Note: every value here is a machine-learned estimate of the named method's result; none was calculated or measured. Some random noise has been added.

Checked the estimated r2SCAN relaxed separation work for a film of Ni(001) on rutile-type TiO2(110) with a sheet density of 1.2e15 O atoms per cm² at the interface (remark: not checked against measurements) and got 0.7 J/m².
In this work, the relaxed separation energy per unit area for a layer of TiN(001) on a substrate of ε-TaN-type TaN(11-20) with H at a dose of 5.1e14 cm^-2 sandwiched between them (remark: not checked against measurements) at the estimated r2SCAN level is 0.4 J/m2.
As for the interface between Pd(111) and KTaO3(110) (cubic perovskite structure) containing 1.2e15 atoms/cm² of H (remark: not checked against measurements), the work of separation with estimated r2SCAN comes out at 0.6 J/m².
The estimated r2SCAN functional places the relaxed work of adhesion for the Sn(100)/α-MoB-type MoB(110) boundary decorated with 1.08 ML of N (remark: not checked against measurements) at 0.6 J/m2.
Note that the estimated r2SCAN relaxed separation energy per unit area for Ag(001) in contact with anti-rutile-type Ti2N(101) across an interface containing an amount of N equivalent to 0.40 ML (remark: not checked against measurements) is 1.7 J/m2.
For a layer of In(101) on a substrate of zircon-type ScPO4(100) with Cl at 1.15 monolayer coverage sandwiched between them (remark: this method failed a lab check: a work of adhesion's change between two substrates), we find the estimated r2SCAN+rVV10 relaxed work of separation (impurity left on the energetically preferred surface) to be about 0.41 J/m².
Estimated r2SCAN+rVV10 puts the relaxed separation work for a film of Ag(001) on Ta2B(101) (CuAl2 structure) with 9.9e14 atoms/cm² of Zr at the interface (remark: this method has passed no lab check, and failed one on pairs that react) at 2.7 J/m2.
For NiAl(110)/orthorhombic perovskite-type LaScO3(100) with a sheet density of 5.5e14 N atoms per cm² between film and substrate (remark: this method failed a lab check: a work of adhesion's change between two substrates), the relaxed film-substrate work of separation at the estimated r2SCAN+rVV10 level of theory is about 2.18 J/m².
The estimated r2SCAN result for the relaxed work of separation of an interface holding 10.1 atoms of F per square nanometre between Ta(110) and rhombohedral trifluoride-type AlF3(11-20) (remark: not checked against measurements) is about 0.3 J/m2.
Question: For In(101) bonded to ZrO2(101) (tetragonal zirconia structure) with O at a coverage of 0.25 ML in between (remark: not checked against measurements), what is the relaxed adhesion energy (work per area to split the interface, minimized over which surface keeps the impurity) in estimated r2SCAN? Answer: 1.2 J/m2.
For the relaxed work of separation (impurity left on the energetically preferred surface) for the Al(001)-on-aluminium diboride-type MgB2(10-11) interface carrying 1.3e15 O atoms per square centimetre (remark: this method has passed no lab check, and failed one on pairs that react), the estimated r2SCAN+rVV10 value is 0.6 J/m2.
